Estimated by a model fitted to DFT

Calculations on F on N's site next to Ta on Ga's site in wurtzite GaN in P63mc with ML-HSE yield a binding energy Eb (positive if bound) for Fermi level in the middle of the gap of -1.46 eV.
Calculations on a Ba_Al-C_O pair in rhombohedral lanthanum aluminate in R-3c with ML-predicted HSE (remark: shallow levels aren't counted) yield a charge-state transition level (+1/+3) referenced to the VBM of 2.76 eV.
With ML-estimated HSE, we obtain for a Pd_Si-Mn_i pair in diamond cubic silicon a binding energy Eb (positive if bound) for Pd_Si (q = 0) + Mn_i (q = +1) ⇌ (Pd_Si-Mn_i) (q = +1) of 1.29 eV.
With estimated HSE, we obtain for Ba on Hf's site next to La on Hf's site in monoclinic HfO2 in P21/c a binding energy Eb (positive if bound) for Ba_Hf (q = -2) + La_Hf (q = -1) ⇌ (Ba_Hf-La_Hf) (q = -3) of -0.08 eV.
Calculations on In on Ge's site next to Zn on Ge's site in diamond-cubic Ge in Fd-3m with ML-estimated HSE (remark: shallow levels aren't counted) yield a charge-state transition level (−3/−2) referenced to the VBM of 0.61 eV.
Calculations on interstitial Cu next to interstitial H in monoclinic ZrO2 in P21/c with surrogate HSE yield a binding energy Eb (positive if bound) for neutral defects of 2.51 eV.
With surrogate HSE, we obtain for a Re_C-Ni_i pair in 4H-silicon carbide (remark: shallow levels aren't counted) a charge-state transition level (+1/+2) referenced to the VBM of 1.48 eV.
With surrogate HSE, we obtain for a Sc_Zn-Cu_i pair in zinc-blende ZnS (remark: shallow levels aren't counted) a charge-state transition level (0/+2) referenced to the VBM of 2.29 eV.